Estimates, from a fitted model

For each compound: ML-estimated thermal conductivity k [W/(m K)]; ML-estimated enthalpy of formation [eV per atom]; ML-estimated bulk modulus B [GPa]; ML-estimated volume per atom V₀ [Å³]; ML-estimated Debye temperature [kelvin]
SmCrTe3, 1.06, -1.00, 56, 27.1, 210
MgTe3Cd7Se5, 1.60, -0.71, 47.7, 29.6, 174
SrZnSiO4, 2.29, -2.95, 96, 13.59, 443
trigonal Na3TbAs2 (P-3m1), 1.95, -0.88, 38.7, 23.5, 288
Fe2HgSe2S, 1.45, -0.38, 38.6, 21.7, 191
Eu2Mn2As3, 2.15, -0.98, 47.1, 23.3, 245
P0.99As0.01Sb2, 4.91, -0.01, 41.3, 26.1, 228
Ce3Sn0.25Hf0.75N0.91O0.08, 2.22, -0.92, 70, 24.9, 213
NaCl0.7Lu0.3F4, 0.95, -2.11, 22.6, 14.60, 232
EuGd2NbS7, 0.92, -1.88, 76, 21.2, 274
KCaBi, 1.77, -0.81, 24.6, 38.3, 189
GeInSe3, 1.47, -0.50, 38.2, 25.4, 188
tetragonal Rb2SrTa2O7 (I4/mmm), 1.71, -2.98, 94, 15.15, 374
Ag3TaS3.4Se0.6, 0.61, -0.52, 26.7, 25.1, 158
Li8TeO6, 2.10, -1.96, 62, 10.06, 522
trigonal Cs3Tb(PO4)2 (P-3m1), 1.23, -2.91, 47.1, 17.90, 288
Ba2La(CuO2)4, 3.46, -1.92, 106, 13.81, 343
LiAgS, 1.16, -0.78, 54, 17.51, 273
ZnSnAs1.77P0.23, 2.58, -0.25, 63, 24.8, 287
BeTa2F12, 1.72, -3.35, 18.7, 13.88, 239
Mg1.92YbBe0.08Bi2, 2.53, -0.59, 38.4, 29.3, 195
monoclinic NdZr2 (P21/c), 9.9, -0.07, 60, 26.6, 213
BaLi2SiS4, 1.95, -1.64, 44.6, 21.6, 315
Cs7Al13, 8.0, -0.07, 26.5, 32.1, 212
GeO, 6.4, -1.41, 39.6, 15.04, 380
Sr2SiS4 (Ama2), 1.31, -1.83, 41.7, 24.5, 276
CdSiP0.5Sb1.5, 2.77, -0.08, 62, 27.0, 245
Ca0.81Sr0.19F2, 4.29, -4.24, 79, 13.96, 469
B0.0252In0.8148Te, 0.56, -0.38, 26.5, 33.1, 146
SrBiCuS3F, 0.69, -1.40, 53, 20.9, 246
FeBiTe3, 1.29, -0.17, 32.6, 28.8, 156
Ba4Zr3Te10, 0.50, -1.48, 41.6, 34.7, 179